Estimates for ideal, clean interfaces

compound  functional  remark  work per unit area to separate the interface into two free surfaces [J/m²]
trigonal Co2AlSi2(01-11)/cubic BaO(100)  ML-estimated r²SCAN+rVV10  this method failed a lab check: work of separation  1.12
cubic FeCo(110)/tetragonal GeO2(110)  ML-estimated r²SCAN+rVV10  this method failed a lab check: work of separation  1.52
Fm-3m ThSe(100) on P63/mmc LaSeF(10-14)  ML-estimated r²SCAN+rVV10  this method failed a lab check: work of separation  1.03
cubic TiIr3(111)/pyrite-type PdSb2(111)  ML-estimated r²SCAN+rVV10  -  2.87
tetragonal BiOCl(001)/orthorhombic BaSiN2(010)  ML-estimated r²SCAN+rVV10  -  0.51
D022 NbGa3(112)/trigonal Ta2C(0001)  ML-estimated r²SCAN+rVV10  -  4.28
α-Ti3AlC2(0001)/hexagonal NbB2(10-11)  ML-estimated r²SCAN+rVV10  -  4.4
F-43m AlP(110) on F-43m InSb(110)  ML-estimated r²SCAN+rVV10  -  0.88
C2/m TaSb2(001) on Fm-3m LaBi(100)  ML-estimated r²SCAN+rVV10  -  1.53
Heusler Co2MnSn(111)/cubic YMg(110)  ML-estimated r²SCAN+rVV10  -  3.48
cubic Cu3Au(110)/cubic PtSn2(110)  ML-estimated r²SCAN+rVV10  -  2.22
cubic ScSb(100)/hexagonal WC(10-11)  ML-estimated r²SCAN+rVV10  -  2.39
orthorhombic Nb3B4(001)/rhombohedral RbPrSe2(0001)  ML-estimated r²SCAN+rVV10  this method failed a lab check: work of separation  0.41
L21 Co2FeAl(111)/cubic ZrO2(111)  ML-estimated r²SCAN+rVV10  this method failed a lab check: work of separation  1.47
monoclinic Nb2Se3(10-1)/fcc Co(110)  ML-estimated r²SCAN+rVV10  -  1.75
body-centered tetragonal In(001)/orthorhombic RuGa2(111)  ML-estimated r²SCAN+rVV10  this method failed a lab check: work of separation  1.71